These notes report only estimates from a machine-learned model of what the named methods would give, not calculations or measurements. Some random noise has been added.

The ML-estimated hybrid DFT (HSE06) value of the interstitial trapping energy for the defect in Si-I made by adding interstitial Pd to a vacancy with three Al on neighbouring lattice sites (remark: all defects neutral) is 2.8 eV.
If ML-estimated DFT (r2SCAN) is used for a single Sc interstitial sitting between the amorphous La₀.₉Ga₀.₁O₁.₅ film and the SiGe(001) surface (remark: an idealized interface; a learned potential made the glass), the resulting best-site segregation energy is about -5.4 eV.
For the Cd(0001)/Ti₂N(110) interface with Cl at an areal density of 11.9 nm^-2 (remark: this method has passed no lab check, and failed one on pairs that react), the relaxed work of separation at the ML-estimated r2SCAN+rVV10 level of theory is 0.8 J m⁻².
Question: For Zr at an interstitial site at the buried interface of Pb-covered SiGe(001) (remark: an idealized interface), what is the minimum segregation energy (interface minus semiconductor interior, at the most favourable site) in ML-estimated DFT (r2SCAN)? Answer: -1.7 eV.
With the ML-estimated DFT (r2SCAN) functional, the work of separation (relaxed, with the impurity staying on whichever surface gives the lower energy) for the Pb(001)/rock salt-type TaN(110) junction incorporating B impurities at 1.0e15 cm⁻² (remark: not checked against measurements) works out to about 1.2 J m⁻².
Checked the ML-estimated DFT (r2SCAN) relaxed separation energy per unit area for the Pt(001)-on-ZrSiO₄(100) interface carrying Cl at a coverage of 0.20 ML (remark: not checked against measurements) and got 0.0 J m⁻².
As for La₂SiO₅(1̄01) coated with V(110), with 4.1e14 atoms/cm² of H at the boundary (remark: not checked against measurements), the relaxed separation work (lower of the values for leaving the impurity on the film or on the substrate) with ML-estimated DFT (r2SCAN) comes out at 1.38 J m⁻².
For reference, the ML-estimated DFT (r2SCAN) segregation energy (final minus initial energy as the dopant leaves the semiconductor interior for the best interface site) for one Hf atom in an interstitial position in the interfacial region of amorphous Lu₂O₃/Ge(001) (remark: an idealized interface; a learned potential made the glass) is -5.97 eV.
Note that the ML-estimated DFT (r2SCAN) segregation energy for Mg on a host lattice site at the amorphous Al₂Mg₂O₅/Si(001) interface (remark: an idealized interface; a learned potential made the glass) is -1.5 eV.
For a Na–H defect pair (Na_Ge–H_i) in zinc-blende Si0.5Ge0.5 (ordered mixed crystal), we find the ML-estimated hybrid DFT (HSE06) binding energy (positive if they attract) (between neutral defects) to be 2.4 eV.
Within ML-estimated DFT (r2SCAN), the relaxed interfacial work of separation for the CuPd(110)/RuO₂(100) stack with Cr at an areal density of 11.3 nm^-2 between the layers (remark: not checked against measurements) comes to 2.4 J m⁻².
This section concerns an interstitial Hf atom at the interface of SiGe(001) with an overlayer of amorphous Ti₀.₈B₀.₂O₁.₆₃N₀.₁₈ (remark: an idealized interface; a learned potential made the glass), whose bulk-to-interface segregation energy in ML-estimated DFT (r2SCAN) is -3.99 eV.
This section concerns a substitutional Ta impurity at the B site adjacent to a substitutional La impurity at the B site (Ta_B–La_B) in hexagonal boron nitride, whose binding energy for neutral pair from neutral constituents (positive means attraction) in ML-estimated hybrid DFT (HSE06) is about 2.0 eV.
Note that the ML-estimated hybrid DFT (HSE06) interstitial trapping energy (energy before capture minus energy after, neutral charge states throughout) for silicon-I containing an extra O atom between lattice sites attached to the P4V cluster is about 0.20 eV.
